Estimates for ideal, clean interfaces

{"formula": "diiron boride (001) (I4/mcm)/trinickel silicide (100) (Pm-3m) interface", "xc": "ML-r2SCAN+rVV10", "work of separation [J/m²]": 6.23}
{"formula": "chromium monoboride (010) (Cmcm)/Cu3Au(100) (Pm-3m) interface", "xc": "ML-r2SCAN+rVV10", "work of separation [J/m²]": 3.81}
{"formula": "aluminum(100) (Fm-3m)/Mo3Ge(110) (Pm-3n) interface", "xc": "ML-r2SCAN+rVV10", "work of separation [J/m²]": 4.58}
{"formula": "Co2FeAl(110) (Fm-3m)/Rb2HgO2(001) (I4/mmm) interface", "xc": "ML-r2SCAN+rVV10", "remark": "this method failed a lab check: work of separation", "work of separation [J/m²]": 0.33}
{"formula": "nickel monoaluminide (110) (Pm-3m)/gallium oxide (100) (C2/m) interface", "xc": "ML-r2SCAN+rVV10", "remark": "this method failed a lab check: work of separation", "work of separation [J/m²]": 1.06}
{"formula": "tungsten(111) (Pm-3n)/titanium disilicide (001) (Fddd) interface", "xc": "ML-r2SCAN+rVV10", "work of separation [J/m²]": 5.17}
{"formula": "P63/m Si3N4(10-10) on Fm-3m SrS(100)", "xc": "ML-r2SCAN+rVV10", "work of separation [J/m²]": 1.27}
{"formula": "gallium nitride (110) (F-43m)/carbon(110) (Fd-3m) interface", "xc": "ML-r2SCAN+rVV10", "work of separation [J/m²]": 2.95}
{"formula": "scandium oxysulfide (0001) (P63/mmc)/tungsten disulfide (0001) (P63/mmc) interface", "xc": "ML-r2SCAN+rVV10", "work of separation [J/m²]": 0.29}
{"formula": "Fd-3m C(111) on Fddd Ag2SO4(001)", "xc": "ML-r2SCAN+rVV10", "work of separation [J/m²]": 1.54}
{"formula": "BaO-terminated cubic perovskite-structured barium titanate (001)–indium(101) interface", "xc": "ML-r2SCAN+rVV10", "remark": "this method failed a lab check: a work of adhesion's change between two substrates", "work of separation [J/m²]": 0.49}
{"formula": "P63/mmc Mg(10-11) on P63/mmc Ti3SiC2(10-12)", "xc": "ML-r2SCAN+rVV10", "work of separation [J/m²]": 2.27}
{"formula": "P63/mmc NiAs(10-10) on I4/mmm TiGa3(112)", "xc": "ML-r2SCAN+rVV10", "work of separation [J/m²]": 1.88}
{"formula": "tantalum nitride (100) (Fm-3m)/palladium diantimonide (110) (Pa-3) interface", "xc": "ML-r2SCAN+rVV10", "work of separation [J/m²]": 1.79}
{"formula": "copper tantalum telluride (100) (P-43m)/aluminum arsenide (110) (F-43m) interface", "xc": "ML-r2SCAN+rVV10", "work of separation [J/m²]": 0.47}
{"formula": "Pt3Sn(111) on HfGeO4(112) (scheelite structure)", "xc": "ML-r2SCAN+rVV10", "remark": "this method failed a lab check: a work of adhesion's change between two substrates", "work of separation [J/m²]": 1.31}